Machine-learned estimates follow: all values approximate what the named method would give, and none is a calculation or measurement. Some random noise has been added.

For reference, the estimated r2SCAN energy of segregation (dopant at the optimal interface site minus dopant in the semiconductor) for the S_Si substitutional defect where Ga meets Si(110) (remark: an idealized interface) is -2.0 eV.
If estimated r2SCAN is used for the Bi(0001)/MnP-type NiSi(111) interface after the addition of S at 11.4 atoms per nm² (remark: not checked against measurements), the resulting relaxed film-substrate work of separation is about 0.20 J/m2.
In the estimated r2SCAN+rVV10 description of the Al(111)/MoSi2(101) (molybdenum disilicide structure) interface after the addition of 1/3 ML of S (remark: this method has passed no lab check, and failed one on pairs that react), the work of separation (relaxed, with the impurity staying on whichever surface gives the lower energy) is 1.2 J/m2.
With exchange and correlation described by estimated HSE06, the neutral binding energy (referenced to the two isolated neutral defects, positive if pairing is favoured) for one Y atom in place of a host Ge atom directly beside the Zn_Si substitutional defect in SiGe, ordered as zinc blende (the real alloy is random) is about 1.7 eV.
